Machine-learning estimates, not calculations

ML-estimated HSE06 gives an Al substitutional on B adjacent to a Br substitutional on N (AlB–BrN) in h-BN in P63/mmc a complex binding energy for Al_B^{-} + Br_N^{0} → (Al_B-Br_N)^{-} (energy released on pairing) of 2.22 eV.